The numbers that follow are not calculations or measurements: all are machine-learned estimates of what the specified method would give. Some random noise has been added.

In surrogate r2SCAN, the best-site segregation energy (interface minus semiconductor interior) associated with the C_Si substitutional defect where YCu$_{2}$ meets Si(111) (remark: an idealized interface) is -0.3 eV.
The binding energy of the complex for neutral defects (energy cost of separating the pair) for a complex of an Y dopant on a Ce site and an interstitial Au atom in fluorite CeO2, according to surrogate HSE06, is 1.05 eV.
With the surrogate HSE06 functional, the interstitial binding energy (relative to the existing neutral cluster and a distant neutral interstitial, positive if bound) for the defect in diamond cubic Si (Fd-3m) made by adding interstitial molybdenum to a dopant-vacancy complex of composition B3V works out to 3.6 eV.
Density functional theory with surrogate HSE06 puts the pairing energy (energy released on pairing) for neutral pair from neutral constituents for Zn in an interstitial position neighboring substitutional N on the O site (Zn_i–N_O) in alpha-quartz SiO2 at 5.7 eV.
The surrogate r2SCAN number for the work of separation after relaxation of Bi(0001) deposited over 1.12 ML of hydrogen on FeB-type TiSi(210) (remark: not checked against measurements) is about 0.43 J/m2.
With surrogate HSE06, the E_bind for neutral defects (positive if bound) for the Be_Si–Co_i center in zinc blende Si0.5Ge0.5 (F-43m, chemically ordered alloy) is about 1.36 eV.
